Estimates, from a fitted model

Columns: ML-estimated band gap [eV]; ML-estimated dielectric constant
Te0.18Fe0.9Sc3S5.82: 1.22 15.5
CrSeCl: 1.42 9.6
Tl2Te0.8Se0.2S3: 1.57 32.1
K2In2MoPdS8: 1.88 10.4
Ca2Bi0.4Sb1.6Se5: 1.01 55
CuSbSCl2: 1.72 25.0
Cu8SnS6: 1.24 13.4
Gd2WO6: 4.05 18.3
NaNb2SiTe10: 0.66 18.1
Si0.85Ti0.15O2: 4.95 6.2
Cd0.8In2.1Ag0.095Cu0.005Te4: 1.00 12.4
LiIn0.99Y0.01Se2: 2.75 8.4
MnFeO3: 1.51 18.9
Cs1.84Rb0.16HfCl6: 5.50 6.8
CsAlSe2: 3.70 7.3
K2BeSnS4: 3.11 8.3
CsSc3O5: 5.19 14.6
KAgSiSe3: 2.38 9.2
RbBi0.95Cr0.05Te2: 0.43 30.7
K2CsAs: 0.90 15.2
Ge0.97Pb0.03: 0.51 17.8
SrNb2P2O11: 3.46 22.6
Ce3AsS5Cl2: 2.39 13.0
Li0.98Pb0.02NbO3: 3.76 44.1